# Output of a DFT surrogate for known or invented materials (not simulated directly)

Calculations on monoclinic Er₂SnGe₃W₄O₁₉ (C2/c) with ML-r²SCAN (remark: without LO-TO splitting) yield a top zone-centre optical mode of 926 cm-1.

With ML-r2SCAN+U, we obtain for the (01-2) surface of triclinic GdAlTiO₅ (P-1) a surface formation energy of 1.2 J/m².

With ML-r2SCAN+rVV10, we obtain for Sr2TeO5 (Ibam) an effective mass of electrons of 0.5 m_0.

Calculations on NdAuSi (P63/mmc) with ML-r²SCAN yield a K0 of 99 GPa.

Calculations on the (110) surface of orthorhombic Ca₅Si₂Te₂ (Cmce) with ML-r2SCAN+rVV10 yield a surface formation energy of 0.8 J/m².

With ML-r2SCAN+rVV10, we obtain for Zn (0001) on top of HfC (110) (remark: this method failed a lab check) a work of interfacial separation per unit area of 3.0 J/m².

Calculations on orthorhombic InPtS₂ (Pmn2₁) with ML-r2SCAN+rVV10 yield a shear elastic modulus of 30 GPa.

With ML-r2SCAN+rVV10 with HSE06 band edges, we obtain for I-42d CuInSe2(110) on F-43m GaAs(111)B, fit 2 a valence band offset Ev(CuInSe₂) − Ev(GaAs) of -0.3 eV.

Calculations on orthorhombic Ag₂HgGeS₄ (Pmn2₁) with ML-r2SCAN+rVV10 yield an average lattice thermal conductivity κL at room temperature without isotope scattering (Boltzmann transport equation, r2SCAN) of 0.4 W m-1 K-1.

With ML-r²SCAN, we obtain for Si (111) with a HfGe₂ overlayer, with B segregated at the interface an interface energy E_int of 0.8 J/m².

With ML-r²SCAN, we obtain for monoclinic MgPtS₃ (C2/m) an average lattice thermal conductivity κL at room temperature without isotope scattering (Boltzmann transport equation, r2SCAN) of 13 W m-1 K-1.

With ML-r2SCAN with hybrid band edges, we obtain for amorphous Ti0.6Ga0.4O1.8 on GaAs (remark: a learned potential made the glass; this method failed a lab check) a conduction band offset (barrier for electrons) of 0.9 eV.

Calculations on tetragonal CaPtAgGa₂ (P4/nmm) with ML-r²SCAN yield a shear elastic modulus of 21 GPa.

With ML-r²SCAN, we obtain for the (001) surface of monoclinic GaAlSeS₂ (Cc) a surface formation energy of 0.5 J/m².

Calculations on trigonal Al₂SiTe (P-3m1) with ML-HSE06 yield a high-frequency dielectric constant of 9.

With ML-r2SCAN with hybrid band edges, we obtain for an amorphous Si₀.₆Nb₀.₄O₁.₆N₀.₄/4H-SiC stack (remark: a learned potential made the glass; this method failed a lab check) a conduction band offset (barrier for electrons) of 0.4 eV.

Calculations on the H interstitial in orthorhombic CuAlSeS (I2₁2₁2₁) (in the growth limit that most favours this defect) with ML-r2SCAN with HSE06 band edges (remark: further charges may be stable) yield a midgap formation energy of 1.8 eV.

With ML-r²SCAN, we obtain for the (010) surface of HfZr4N6 (Cmcm) a ΔE_H* (r2SCAN) of -0.7 eV.

With ML-HSE06, we obtain for betaII-Li₂ZnSiO₄ an estimated band-gap energy of 5.9 eV.

With ML-r2SCAN+rVV10 with HSE06 band edges, we obtain for Se on La's site in CaLaAgSe3 (Pnma) (in the growth that favours it most) (remark: further charges may be stable) a midgap formation energy of 1.6 eV.

With ML-r2SCAN+rVV10, we obtain for the cubic ZnS (100)/RbBr (110) interface (remark: this method failed a lab check) an interface separation energy of 0.4 J/m².

Calculations on monoclinic BiPSe₄ (C2/c) with ML-r2SCAN+rVV10 yield a formation energy from the elements of -0.2 eV atom⁻¹.

Calculations on migration of the O interstitial in triclinic Ca₄CuHf₃O₁₂ (P-1) (path: the easiest) with ML-r2SCAN+rVV10 on a learned potential's paths yield a migration energy of 1.1 eV.

Calculations on the InGaAs (In fraction 0.5625)/GaAsSb (Sb fraction 0.4375) interface on a (001) AlAs₀.₅₅Sb₀.₄₅ substrate with ML-HSE06 with spin–orbit coupling (remark: this method failed a lab check) yield a conduction band offset Ec(GaAs₀.₅₆₂₅Sb₀.₄₃₇₅) − Ec(In₀.₅₆₂₅Ga₀.₄₃₇₅As) of 0.4 eV.